formula & symmetry & method & SOC-induced conduction-band spin splitting [meV] \\
\hline
tetragonal Ba$_{2}$B$_{2}$O$_{5}$ (barium pyroborate) & #113 & ML-r2SCAN + SOC & 0.0 \\
orthorhombic Ag$_{6}$HgSeICl$_{5}$ & #36 & ML-r2SCAN + SOC & 0.1 \\